Predictions of a model fitted to DFT for known or invented materials (not first-principles results)

MgWO<sub>4</sub> (010) (wolframite type)–Ba (110) interface by ML-r²SCAN+rVV10 (remark: this method failed a lab check) → work of separation (WoS) 1.13 J m-2
Zr-terminated Zr<sub>2</sub>SnC (0001) (211 MAX type)–CoAl (110) interface by ML-r²SCAN+rVV10 (remark: this method failed a lab check) → work of separation (WoS) 4.26 J m-2
Fe(110) on Al-ended Nb2AlC(0001) (211 MAX structure) by ML-r²SCAN+rVV10 (remark: this method failed a lab check) → work of separation (WoS) 4.08 J m-2
Sb(0001) on LaScO3(010) (orthorhombic perovskite structure) by ML-r²SCAN+rVV10 (remark: this method failed a lab check) → work of separation (WoS) 0.79 J m-2
Sr-terminated SrHfO<sub>3</sub> (101) (orthorhombic perovskite type)–Tl (0001) interface by ML-r²SCAN+rVV10 (remark: this method failed a lab check) → work of separation (WoS) 0.60 J m-2
WSi<sub>2</sub> (001) (molybdenum disilicide type)–AgMg (110) interface by ML-r²SCAN+rVV10 (remark: this method failed a lab check) → work of separation (WoS) 2.27 J m-2
Pd(111) on Pd2Si(10−11) (Fe2P structure) by ML-r²SCAN+rVV10 (remark: this method failed a lab check) → work of separation (WoS) 3.25 J m-2
ZrO<sub>2</sub> (001) (tetragonal zirconia structure)–Al<sub>3</sub>Sc (111) interface by ML-r²SCAN+rVV10 (remark: this method failed a lab check) → work of separation (WoS) 1.39 J m-2